Output of a DFT surrogate for known or invented materials:

Sb2B3N3Te2Br2 (space group P321) by ML-DFT-HSE06 => estimated Eg 1.21 eV